| formula | space group | theory | energy separation of the spin-split valence bands [meV] |
|---|---|---|---|
| C<sub>4</sub>H<sub>12</sub>F<sub>2</sub>Ga<sub>2</sub>Br<sub>2</sub>O<sub>8</sub>Nb<sub>2</sub> | #2 | ML-r²SCAN + spin-orbit coupling | 0.0 |
| Ga<sub>2</sub>Bi<sub>2</sub>O<sub>7</sub> | #4 | ML-r²SCAN + spin-orbit coupling | 4.9 |
| B<sub>12</sub>H<sub>14</sub>ClO<sub>3</sub> | #2 | ML-r²SCAN + spin-orbit coupling | 0.0 |
| C<sub>12</sub>H<sub>30</sub>Cl<sub>3</sub>MgBi<sub>6</sub> | #148 | ML-r²SCAN + spin-orbit coupling | 0.0 |
| SiH12C2Br4N6Cl2 | P-1 | ML-r²SCAN + spin-orbit coupling | 0.0 |
| Cs<sub>3</sub>InSe<sub>3</sub> | #12 | ML-r²SCAN + spin-orbit coupling | 0.0 |
| K<sub>2</sub>TeI<sub>4</sub> | #139 | ML-r²SCAN + spin-orbit coupling | 0.0 |
| Ag2HgSBr2 | Cmc21 | ML-r²SCAN + spin-orbit coupling | 18.3 |
| Sr<sub>2</sub>Sc<sub>2</sub>Se<sub>5</sub> | #36 | ML-r²SCAN + spin-orbit coupling | 0.0 |
| La<sub>2</sub>ZrN<sub>2</sub>S<sub>2</sub> | #139 | ML-r²SCAN + spin-orbit coupling | 0.0 |
| NpNb<sub>2</sub>Ag<sub>6</sub>As<sub>3</sub>O<sub>18</sub> | #41 | ML-r²SCAN + spin-orbit coupling | 5.4 |
| CaGa<sub>2</sub>S<sub>4</sub> | #97 | ML-r²SCAN + spin-orbit coupling | 0.0 |
| O<sub>12</sub>H<sub>12</sub>Br<sub>2</sub>N<sub>2</sub>Mg | #2 | ML-r²SCAN + spin-orbit coupling | 0.0 |
| Fr<sub>2</sub>PbBr<sub>2</sub>F<sub>2</sub> | #139 | ML-r²SCAN + spin-orbit coupling | 0.0 |
| SrCaSeCl<sub>4</sub>F<sub>20</sub> | #14 | ML-r²SCAN + spin-orbit coupling | 0.0 |
| LaSi<sub>3</sub>As<sub>5</sub> | #1 | ML-r²SCAN + spin-orbit coupling | 6.2 |